{"formula": "melt-quenched amorphous Ge₀.₃₆Al₀.₃₅Si₀.₂₉Ox", "xc": "ML-DFT (r2SCAN)", "remark": "a learned potential made the glass", "static dielectric constant": 6.0}
{"formula": "monoclinic Cs₂ThCl₈", "sg": "C2/m", "xc": "ML-r2SCAN+rVV10", "hole mass [m_e]": 5}